Estimates for ideal, clean interfaces

{"compound": "VH2 (111) (Fm-3m)/Mo (111) (Im-3m) interface", "method": "ML-predicted r2SCAN+rVV10", "work of separation [J/m²]": 3.37}
{"compound": "P63/mmc Tm(0001) on P4/mmm MnPt(110)", "method": "ML-predicted r2SCAN+rVV10", "work of separation [J/m²]": 3.64}
{"compound": "AgMg (110)/In2O3 (01−12) (corundum type)", "method": "ML-predicted r2SCAN+rVV10", "remark": "this method failed a lab check: a work of adhesion's change between two substrates", "work of separation [J/m²]": 1.83}
{"compound": "YB12 (110) (Fm-3m)/Ti2GaN (0001) (P63/mmc) interface", "method": "ML-predicted r2SCAN+rVV10", "work of separation [J/m²]": 5.7}